Predictions of a model fitted to DFT for possibly hypothetical materials (not calculations).

According to ML-HSE06+SOC, the junction between SiGe (53.125% Ge) and Al0.375Ga0.625P0.9375Sb0.0625 on a (110) Ge substrate (remark: this method failed a lab check) has a conduction band offset of Al0.375Ga0.625P0.9375Sb0.0625 with respect to Si0.46875Ge0.53125 of 0.2 eV. At the ML-HSE06+SOC level, the junction between SiGe (6.25% Ge) and SiGe (28.125% Ge) on a (001) Si0.6875Ge0.3125 substrate (remark: this method failed a lab check) shows a conduction band offset of Si0.71875Ge0.28125 with respect to Si0.9375Ge0.0625 of 0.2 eV. At the ML-HSE06+SOC level, the junction between CdMgSe (93.75% Cd) and InAs on a (001) InP substrate (remark: this method failed a lab check) shows a conduction band offset of InAs with respect to Cd0.9375Mg0.0625Se of -0.2 eV. At the ML-HSE06+SOC level, the junction between InAs and In0.6875Al0.1875Ga0.125As0.8125Sb0.1875 on a (001) InP substrate (remark: this method failed a lab check) shows a conduction band offset of In0.6875Al0.1875Ga0.125As0.8125Sb0.1875 with respect to InAs of 0.3 eV. At the ML-HSE06+SOC level, In0.8125Al0.1875As/GaAs0.0625Sb0.9375 on In0.375Al0.625As(001) (remark: this method failed a lab check) shows a conduction band offset of GaAs0.0625Sb0.9375 with respect to In0.8125Al0.1875As of 0.7 eV. According to ML-HSE06+SOC, the junction between HgMgTe (62.5% Hg) and CdMgTe (93.75% Cd) on a (001) Hg0.625Zn0.375Te substrate (remark: this method failed a lab check) has a conduction band offset of Cd0.9375Mg0.0625Te with respect to Hg0.625Mg0.375Te of 0.5 eV. According to ML-HSE06+SOC, the junction between InAlAs (56.25% In) and In0.75Al0.25As0.25P0.75 on a (001) GaAs substrate (remark: this method failed a lab check) has a conduction band offset of In0.75Al0.25As0.25P0.75 with respect to In0.5625Al0.4375As of 0.1 eV. At the ML-HSE06+SOC level, AlSb/InAs0.5P0.5 on GaSb(001) (remark: this method failed a lab check) shows a conduction band offset of InAs0.5P0.5 with respect to AlSb of -1.2 eV. At the ML-HSE06+SOC level, the junction between In0.625Al0.375As0.625Sb0.375 and In0.1875Ga0.8125As0.1875Sb0.8125 on a (001) InP0.75Sb0.25 substrate (remark: this method failed a lab check) shows a conduction band offset of In0.1875Ga0.8125As0.1875Sb0.8125 with respect to In0.625Al0.375As0.625Sb0.375 of 0.0 eV. At the ML-HSE06+SOC level, the junction between GaAsP (25% P) and In0.8125Ga0.1875As0.625P0.375 on a (001) GaAs substrate (remark: this method failed a lab check) shows a conduction band offset of In0.8125Ga0.1875As0.625P0.375 with respect to GaAs0.75P0.25 of -0.5 eV. At the ML-HSE06+SOC level, the junction between InAsP (56.25% P) and Ge on a (001) Al0.125Ga0.875P substrate (remark: this method failed a lab check) shows a conduction band offset of Ge with respect to InAs0.4375P0.5625 of 0.4 eV. According to ML-HSE06+SOC, the junction between In0.625Al0.375As0.625Sb0.375 and InGaSb (31.25% In) on a (110) MgSe0.1875Te0.8125 substrate (remark: this method failed a lab check) has a conduction band offset of In0.3125Ga0.6875Sb with respect to In0.625Al0.375As0.625Sb0.375 of 0.3 eV. At the ML-HSE06+SOC level, the junction between In0.125Al0.4375Ga0.4375P and InP on a (001) Al0.8125Ga0.1875P substrate (remark: this method failed a lab check) shows a conduction band offset of InP with respect to In0.125Al0.4375Ga0.4375P of -0.3 eV. According to ML-HSE06+SOC, In0.375Al0.5Ga0.125N/In0.125Ga0.875N on AlN(10−10) (remark: this method failed a lab check) has a conduction band offset of In0.125Ga0.875N with respect to In0.375Al0.5Ga0.125N of 0.2 eV. According to ML-HSE06+SOC, the junction between AlGaN (6.25% Al) and In0.125Al0.625Ga0.25N on a (10−10) GaN substrate (remark: this method failed a lab check) has a conduction band offset of In0.125Al0.625Ga0.25N with respect to Al0.0625Ga0.9375N of 0.2 eV. At the ML-HSE06+SOC level, the junction between CdZnO (6.25% Cd) and In0.25Al0.4375Ga0.3125N on a (0001) GaN substrate (remark: this method failed a lab check) shows a conduction band offset of In0.25Al0.4375Ga0.3125N with respect to Cd0.0625Zn0.9375O of 0.3 eV. According to ML-HSE06+SOC, Si0.875Ge0.125/Si0.5625Ge0.4375 on Ge(110) (remark: this method failed a lab check) has a conduction band offset of Si0.5625Ge0.4375 with respect to Si0.875Ge0.125 of 0.2 eV. According to ML-HSE06+SOC, the junction between ZnCdTe (62.5% Zn) and ZnTe on a (001) Zn0.75Cd0.25Te substrate (remark: this method failed a lab check) has a conduction band offset of ZnTe with respect to Zn0.625Cd0.375Te of 0.3 eV. According to ML-HSE06+SOC, the junction between Al0.125Ga0.875P0.6875Sb0.3125 and SiGe (75% Ge) on a (110) Ge substrate (remark: this method failed a lab check) has a conduction band offset of Si0.25Ge0.75 with respect to Al0.125Ga0.875P0.6875Sb0.3125 of -0.3 eV. At the ML-HSE06+SOC level, the junction between ZnCdTe (31.25% Zn) and ZnCdTe (50% Zn) on a (110) CdTe substrate (remark: this method failed a lab check) shows a conduction band offset of Zn0.5Cd0.5Te with respect to Zn0.3125Cd0.6875Te of 0.0 eV. According to ML-HSE06+SOC, the junction between InGaP (31.25% In) and In0.125Ga0.875As0.4375P0.5625 on a (001) Al0.3125Ga0.6875As substrate (remark: this method failed a lab check) has a conduction band offset of In0.125Ga0.875As0.4375P0.5625 with respect to In0.3125Ga0.6875P of -0.1 eV. According to ML-HSE06+SOC, Al0.5625Ga0.4375As0.1875P0.8125/Al0.8125Ga0.1875P on InP(001) (remark: this method failed a lab check) has a conduction band offset of Al0.8125Ga0.1875P with respect to Al0.5625Ga0.4375As0.1875P0.8125 of -0.1 eV. At the ML-HSE06+SOC level, the junction between GaAsP (56.25% P) and AlP on a (110) AlAs0.875Sb0.125 substrate (remark: this method failed a lab check) shows a conduction band offset of AlP with respect to GaAs0.4375P0.5625 of -0.2 eV. At the ML-HSE06+SOC level, the junction between Ge and InGaP (87.5% In) on a (110) InAs0.8125P0.1875 substrate (remark: this method failed a lab check) shows a conduction band offset of In0.875Ga0.125P with respect to Ge of 0.4 eV.